A fitted model's guesses.

Q: What does an ML model of a learned potential give for a-Ta$_{0.38}$Si$_{0.37}$Y$_{0.25}$O$_{1.35}$N$_{0.48}$?
A: The density is 5.58 g/cm³.

Q: What does an ML model of a learned potential give for a-Si$_{0.64}$Sc$_{0.36}$O$_{1.54}$N$_{0.19}$?
A: The density is 2.82 g/cm³.

Task: estimate the ML model of a learned potential result for amorphous Sr48Si37Ti15 oxynitride with 15% N.
Answer: density 3.76 g/cm³

Q: What does an ML model of a learned potential give for a-Si$_{22}$Sb$_{16}$Se$_{25}$S$_{37}$ (at.%)?
A: The density is 3.03 g/cm³.

Q: What does an ML model of a learned potential give for a-(SiO$_2$)$_{0.59}$(SrO)$_{0.41}$?
A: The density is 3.30 g/cm³.

Task: estimate the ML model of a learned potential result for a-SiO$_2$–MgO (94 mol% SiO$_2$, 6 mol% MgO).
Answer: density 2.20 g/cm³

Task: estimate the ML model of a learned potential result for a-Al$_{17}$As$_9$Te$_{59}$S$_{15}$ (at.%).
Answer: density 4.82 g/cm³

Q: What does an ML model of a learned potential give for a-Ge$_{10}$Si$_{19}$Se$_{71}$ (at.%)?
A: The density is 3.36 g/cm³.

Task: estimate the ML model of a learned potential result for a-As$_{21}$Te$_{46}$Se$_{20}$S$_{13}$ (at.%).
Answer: density 4.85 g/cm³

Q: What does an ML model of a learned potential give for a-(Ta$_2$O$_5$)$_{0.271}$(SiO$_2$)$_{0.514}$(Al$_2$O$_3$)$_{0.118}$(SrO)$_{0.097}$?
A: The density is 4.48 g/cm³.

Q: What does an ML model of a learned potential give for a-Ge$_{15}$Si$_5$Se$_{62}$S$_{18}$ (at.%)?
A: The density is 3.44 g/cm³.

Task: estimate the ML model of a learned potential result for a-Sc$_{0.63}$Si$_{0.37}$O$_{1.23}$N$_{0.31}$.
Answer: density 3.40 g/cm³

Task: estimate the ML model of a learned potential result for a-Ge$_{17}$As$_{16}$Se$_{67}$ (at.%).
Answer: density 4.02 g/cm³

Task: estimate the ML model of a learned potential result for a-Ge$_{24}$S$_{76}$ (at.%).
Answer: density 2.27 g/cm³

Q: What does an ML model of a learned potential give for a-SiO$_2$–Ta$_2$O$_5$ (91.9 mol% SiO$_2$, 8.1 mol% Ta$_2$O$_5$)?
A: The density is 2.93 g/cm³.

Q: What does an ML model of a learned potential give for amorphous Sb27Te40S33?
A: The density is 5.06 g/cm³.